Learned estimates of DFT results for known or invented materials (not first-principles results)

With ML-DFT-r2SCAN, we obtain for GdInPt3Rh9 (space group P-3m1) an absorption of a small sphere in water (700 to 1350 nm) of 2.55 μm²/μm³.
With ML-r2SCAN + spin-orbit coupling, we obtain for In3RbCs2F12 (space group R-3m) a valence spin splitting of 0.00 meV.
With ML-DFT-r2SCAN, we obtain for HfGeO4 (space group P1) an isochoric specific heat at 298 K of 0.345 J/(g K).
With ML-r2SCAN+rVV10, we obtain for BiInAs2 (space group I-42d) a zero point energy of 23.3 meV/atom.
With ML-DFT-r2SCAN, we obtain for Sn2Co2Sm (space group I4/mmm) an interband ε2 (3 eV) of 11.7.
With ML-DFT-r2SCAN, we obtain for NiGeCu2 (space group R-3m) a magnon bandwidth of 208 meV.
With ML-DFT-r2SCAN, we obtain for Os4Ni4ZrHf2 (space group Immm) an absorption of a small sphere in water (700 to 1350 nm) of 3.56 μm²/μm³.
Calculations on HgCa2P2 (space group Cmc21) with ML-r2SCAN + spin-orbit coupling yield a conduction spin splitting of 0.0 meV.
Calculations on zinc sulfide (110) (F-43m) grown on zirconia(110) (P21/c) with ML-r2SCAN+rVV10 yield an interface dipole of 1.64 eV.
With ML-DFT-r2SCAN, we obtain for Pt2ZrAc (space group Pnma) a net moment of 0.000 μB per atom.
With ML-r2SCAN+rVV10, we obtain for Co2ScAs3 (space group Amm2) a magnetisation of 0.036 T.
With ML-DFT-r2SCAN, we obtain for Nb3HfZn2 (space group Cmmm) an interband ε2 (2 eV) of 22.7.
Calculations on AlMnV8 (space group P4/m) with ML-DFT-r2SCAN yield an elastic constant (C13) of 98 GPa.
Calculations on P4H4ZnCsN2S (space group Pc) with ML-r2SCAN+rVV10 yield a predicted least direct gap with spin-orbit coupling of 2.75 eV.
Calculations on YTlFr2F6 (space group Immm) with ML-r2SCAN+U shifted to the HSE06 gap yield an efficiency of an ideal solar cell 0.5 μm thick by direct absorption of 0.0 %.
With ML-DFT-r2SCAN, we obtain for Zn4Ir7Ge6 (space group Im-3m) an absorption of a small sphere in water (700 to 1350 nm) of 5.58 μm²/μm³.